Machine-learning estimates, not calculations

crystal & space group & case & functional & result \\
\hline
β-Si3N4 & - & complex of an extra Si atom between lattice sites and a single Na atom replacing Si at nearest-neighbour separation & ML-HSE06 & binding energy, neutral complex from neutral partners 7.76 eV \\
silicon & - & extra, interstitial chromium atom next to an extra, interstitial nitrogen atom & ML-estimated HSE06 & binding energy with the Fermi level at the conduction band's bottom 1.89 eV \\
ferroelectric orthorhombic HfO2 & - & nearest-neighbour pair of Fe at a site normally held by Hf and substitutional Si on the Hf site & ML-HSE06 & energy gain upon Fe_Hf(-2) + Si_Hf(0) → Fe_Hf–Si_Hf(-2) 0.36 eV \\
crystalline InGaZnO4, with Ga and Zn ordered in rows & - & Ag on In's site next to Mg on Ga's site & ML-HSE06 & complex binding energy for total charge -3 -0.62 eV \\
rock-salt MgO & - & nearest-neighbour configuration of one C atom in place of a host O atom and an extra N atom between lattice sites & ML-HSE06 & binding energy (positive if they attract) (Fermi level at the valence band's top) -1 eV \\
θ-Al2O3 & C2/m & Si on the Al site next to substitutional Zr on the Al sublattice & surrogate HSE06 & energy gain upon Si_Al(+1) + Zr_Al(0) → Si_Al–Zr_Al(+1) 0.19 eV \\
wurtzite GaN & P63mc & interstitial Be next to interstitial Ga & ML-HSE06 & binding energy with the Fermi level at the valence band's top -2.05 eV \\
wurtzite AlN & P63mc & Mg on Al's site next to Sn on Al's site & surrogate HSE06 & pair binding energy (Mg_Al(-1) + Sn_Al(-1) → Mg_Al–Sn_Al(-2)) -0.32 eV \\
4H-SiC & P63mc & sulfur at a carbon site next to sulfur on the carbon site & ML-estimated HSE06 & neutral complex dissociation energy 0.27 eV \\
wurtzite BeO & P63mc & nearest-neighbor pair of Mg at a Be site and F on the O site & ML-HSE06 & stabilization energy of the pair in F_O(+1) + Mg_Be(0) → F_O–Mg_Be(+1) 0.35 eV \\
α-quartz SiO2 & - & Sn on the Si site next to a missing O atom & ML-estimated HSE06 & binding energy (positive if they attract) (Sn_Si(0) + v_O(+2) → Sn_Si–v_O(+2)) 1.24 eV \\
germanium & - & nearest-neighbour pair of substitutional Sr on the Ge site and the H_i defect & ML-HSE06 & binding energy, neutral complex from neutral partners 1.49 eV \\
wurtzite ZnO & - & substitutional Ca on the Zn sublattice next to Fe substituting for Zn & ML-predicted HSE06 & binding energy of the neutral pair 0.08 eV \\
Hf0.5Zr0.5O2 in hafnia's polar orthorhombic form, with Hf and Zr in alternate (001) planes & - & La_Zr substitutional defect and the Lu_Hf substitutional defect on neighbouring sites & surrogate HSE06 & binding energy when E_F lies at the host's own trapped hole's level 0.75 eV \\
sinoite (Si2N2O) & - & Mn_i interstitial beside a missing N atom & surrogate HSE06 & binding energy (positive if they attract) (Fermi level at the valence band's top) -1.47 eV \\